* non-crystalline In32.7Sn4.7Zn2O60.6: ML-r²SCAN+rVV10 (remark: a learned potential made the glass) modulus of elasticity in tension 111 GPa
* Fe1 S1 Sb1 (Pbca): ML-r2SCAN meta-GGA me* 3 m0